Predictions of a model fitted to DFT for known or invented materials (not simulated directly).

## Si0.21875Ge0.78125/Si0.5625Ge0.4375 on Si(001)
ML-HSE06+SOC results
remark: this method failed a lab check
valence band offset ΔE_v (positive if lower in the second layer): 0.36 eV

## Ga7Ni8Hf (R-3m)
ML-DFT-r2SCAN results
modulus of rigidity (G): 59 GPa

## Ir2HgTi2O9 (I4_1/amd)
ML-DFT-r2SCAN results
ΔE_f: -1.76 eV atom⁻¹

## Al3Pd2Sr (11-3) (C2/m)
ML-DFT-r2SCAN results
ΔE_H2O* (r2SCAN): -0.77 eV

## Ir2Re (110) (Immm)
ML-RPBE results
RPBE ΔE_ads(*H): -0.37 eV

## Ni2In3Ga (Fd-3m)
ML-DFT-r2SCAN results
remark: without LO-TO splitting
highest phonon wavenumber at q = 0 (without LO–TO splitting): 232 1/cm

## Pb25Sb13Te62 glass (at.%)
ML-DFT-r2SCAN results
remark: a learned potential made the glass
static dielectric constant: 39.3

## Ga4Ti2Zr (110) (I4/mmm)
ML-DFT-r2SCAN results
surface formation energy: 1.65 J/m^2

## glassy Fe49Ni29B13C9 (at.%)
ML-DFT-r2SCAN results
remark: a learned potential made the glass; the modulus is about 15% above a fully relaxed glass's
E: 156 GPa

## HfNGa (Pnma), neutral Hf vacancy, Hf-rich
ML-DFT-r2SCAN results
defect formation energy: 3.15 eV

## Pt2Ge on top of 6H-SiC(0001)
ML-DFT-r2SCAN results
specific interfacial energy: 0.56 J/m^2

## glassy Fe48Nb27Co25 (at.%)
ML-DFT-r2SCAN results
remark: a learned potential made the glass
density (d): 8.34 g/cm3

## Al15Sc6ZrO2 (I4/mmm)
ML-DFT-r2SCAN results
predicted bandgap energy: 0.00 eV

## cubic CeO2(110)/cubic ScPt3(110)
ML-r2SCAN+rVV10 results
remark: this method failed a lab check
work of separation: 2.75 J/m^2

## ordered Sr0.25Ca0.75Zn2 (R3m)
ML-DFT-r2SCAN results
bulk modulus K: 50.0 GPa

## LaPt5 on top of c-BN(110)
ML-r2SCAN with HSE06 band edges results
remark: this method failed a lab check
φ_Bn: 2.63 eV

## AlScF6 (R-3), (2-1-13) surface
ML-r2SCAN+U results
valence band maximum below the vacuum level: 9.99 eV

## Cu2EuSrSe2F2 (P4mm)
ML-DFT-r2SCAN results
predicted bandgap energy: 0.45 eV

## bilayer Fe3Se4
ML-r2SCAN+rVV10 results
remark: this method failed a lab check
work of separation: 0.378 J/m^2

## amorphous W84Fe16 oxide
ML-r2SCAN with HSE06's shift results
remark: a learned potential made the glass; this method failed a lab check
predicted Tauc band gap: 3.96 eV

## WIn6O12 (R-3), bromine-for-oxygen substitution
ML-r2SCAN with HSE06 band edges results
remark: further charges may be stable
transition level ε(1+/0) measured from the VBM: 3.58 eV

## CuCaO2 (11-23) (R-3m)
ML-DFT-r2SCAN results
valence band maximum below the vacuum level: 3.98 eV

## Y2ZnO4 (Fd-3m)
ML-DFT-PBEsol results
remark: without LO-TO splitting
highest phonon wavenumber at q = 0 (without LO–TO splitting): 571 1/cm

## C14H12N2O2 (P2_1/c)
ML-DFT-HSE06 results
predicted bandgap energy: 3.39 eV

## TiGa2ZnO6 (010) (Pna2_1), from the bulk band edges
ML-DFT-HSE06 results
valence band maximum below the vacuum level: 8.54 eV

## AlP0.9375As0.0625/Ge heterojunction, strained to GaP (001)
ML-HSE06+SOC results
remark: this method failed a lab check
conduction band offset ΔE_c (positive if lower in the first layer): 0.39 eV

## ZnSe/Ga0.125Al0.875As heterojunction, strained to GaAs (001)
ML-HSE06+SOC results
remark: this method failed a lab check
conduction band offset ΔE_c (positive if lower in the first layer): 0.19 eV

## yttrium thiophosphate (YPS4) (I4_1/acd)
ML-DFT-r2SCAN results
hole effective mass: 1.88 m_0

## GaSiAs (Cmc2_1), hydrogen interstitial
an ML model of the study of a defect (r2SCAN+rVV10, against HSE06's band edges) results
remark: further charges may be stable
defect formation energy for a midgap Fermi level, minimized over the allowed atomic chemical potentials: 1.73 eV

## (TiO2)0.648(SiO2)0.253(Ta2O5)0.099 glass
ML-DFT-r2SCAN results
remark: a learned potential made the glass
per-atom formation energy: -2.87 eV atom⁻¹

## AlScCa2C (P4/mmm)
ML-DFT-r2SCAN results
modulus of rigidity (G): 45.4 GPa

## CdNaRbTe2 (110) (Cmc2_1)
ML-r2SCAN+rVV10 results
surface formation energy: 0.35 J/m^2